Properties predicted by machine learning for materials that may not exist (not simulated directly)

Crystal  Space group  System  Functional  Lattice thermal conductivity κl in the absence of isotopic disorder [W/(m K)]
Ca9Zr3GaSn3N15  P2/m  T/K = 300  ML-r²SCAN  5
Mg7MnO8  P4/mmm  T/K = 300  ML-r2SCAN+U  27